Estimates from a network trained on simulations for materials that may not exist (not calculations):

ordered Ba0.5Ca0.5ZrO3 [No. 107]
functional: ML-HSE
estimated bandgap: 4.92 eV

Tl2RuI6 [No. 12]
functional: ML-HSE
estimated bandgap: 0.93 eV